Crystal & Space group & Functional & Intensity of the strongest IR band [km/mol] \\
\hline
YGa$_{3}$O$_{6}$ & No. 2 & ML-r2SCAN & 1029 \\
NaCoAs$_{2}$O$_{7}$ & No. 5 & ML-r2SCAN & 1694 \\
LiNiPO4 & Pnma & ML-r2SCAN+U and HSE06 & 891 \\
YLaO$_{3}$ & No. 185 & ML-r2SCAN & 1367 \\